Estimates, from a fitted model

Columns: ML-estimated band gap [eV]; ML-estimated high-frequency permittivity; ML-estimated energy of formation [eV/atom]
Rb₂CdSi₃Se₈ = 2.8 4.81 -0.88
Ni2HfSO7 = 3.8 3.42 -2.06
Pr2Ni2N2O11 = 2.3 3.95 -1.67
ZnFe₂Se₂O₂ = 0.75 7.2 -1.06
Zn₂WSO₇ = 4.5 3.20 -1.82
InFe₂BiO₆ = 1.8 5.9 -1.61
Lu₃SbO₃ = 0.9 8.4 -3.03
RbLa(TiO₃)₂ = 3.4 4.91 -3.33
TiMn₀.₂₁Ni₀.₇₉O₃ = 2.2 5.3 -2.56
BeP₃S₃Cl₅ = 3.4 3.90 -0.75
La₄ScAlSe₂O₇ = 2.8 4.85 -3.46
AgIn₂Se₃Cl = 1.7 6.1 -0.66
LaLuW₃Se₉ = 0.66 11.5 -1.02
BaTe₅ = 0.60 13.3 -0.67
VReS4 = 0.77 15.6 -0.78
BaFe₂(Ta₂O₇)₂ = 2.3 4.86 -2.84
Tb₅AgTe₈ = 0.9 9.2 -1.42
CoEuGeS₄ = 2.0 6.4 -1.10
Pr₂Mn₁.₈Cu₀.₂Se₂O₃ = 1.5 6.3 -2.45
LiSb4Nb3O12 = 2.9 5.2 -2.14
K₂HgS₂ = 2.8 3.82 -0.98
TlZnAgGeSe₄ = 1.6 7.8 -0.44
BaY₄Zr₄O₁₅ = 5.1 4.17 -3.84
hexagonal Mg₀.₈₅Zn₀.₁₅O [P6₃mc, hexagonal] = 6.4 3.13 -2.92
rhombohedral GeBiAsS₄ [R-3m, rhombohedral] = 1.3 12.6 -0.33
Ag₂ZnGeTe₄ = 0.80 10.7 -0.21
In0.9Sn0.1Bi2Te4 = 0.32 27.8 -0.27
AlCuAsS₅ = 1.9 6.1 -0.53
Fe₀.₅Bi₀.₅AgSe₂ = 0.61 13.1 -0.27
Sr₃ZnGeN₄ = 2.2 5.4 -0.78
Sn2SbS1.87I3Se0.13 = 1.6 8.6 -0.40
ScCu₂.₂₅Ag₀.₇₅Se₃ = 0.66 10.3 -0.78